Surrogate-model predictions (not simulated directly):

1. silver–aluminum arsenide (001) interface: ML-r2SCAN interface energy 0.98 J m-2
2. C$_{12}$H$_{12}$N$_{4}$(11-1) surface (C2/c), from the bulk band edges: ML-HSE06 E$_{vac}$ − E$_{VBM}$ 6.15 eV
3. LiSc$_{2}$HfO$_{2}$C$_{2}$ (P-31m): ML-r2SCAN+rVV10 rigidity modulus 83 GPa
4. NaCaFe2(HPO4)2(PO4) (C2/c), (010) surface, from the bulk band edges: ML-HSE06 E$_{vac}$ − E$_{VBM}$ 5.64 eV
5. Fm-3m Rh(100) on P6222 CrSi2(10-10): ML-r2SCAN+rVV10 with HSE06 band edges (remark: this method failed a lab check) electron injection barrier 1.20 eV
6. CaAl$_{2}$ (Fd-3m), neutral missing Ca atom, Ca-rich: ML-r2SCAN formation energy E$_{f}$ 2.27 eV
7. Ca$_{8}$La$_{12}$Ga$_{2}$Sn$_{3}$Bi$_{10}$ (Amm2): ML-r2SCAN, quasi-harmonic to first order α$_{V}$/3 at 300 K (r2SCAN) 12.7 10⁻⁶/K
8. amorphous Zr–La–O–N (27.3 at.% Zr, 11.7 at.% La, 39.1 at.% O and 22 at.% N): ML-r2SCAN+rVV10 (remark: a learned potential made the glass) Young's modulus of elasticity 116 GPa
9. elpasolite Cs$_{2}$NaInF$_{6}$(110) surface, from the bulk band edges: ML-r2SCAN E$_{vac}$ − E$_{VBM}$ 8.79 eV
10. Al$_{2}$BN$_{3}$O$_{12}$(110) surface (Pmc2$_{1}$): ML-r2SCAN E$_{vac}$ − E$_{VBM}$ 7.85 eV
11. BiAlTe(101) surface (Pnma), from the bulk band edges: ML-r2SCAN E$_{vac}$ − E$_{VBM}$ 5.07 eV
12. zirconium nitride chloride monolayer supported on niobium disulfide: ML-r2SCAN+rVV10 with HSE06 band edges (remark: this method failed a lab check) electron injection barrier 1.65 eV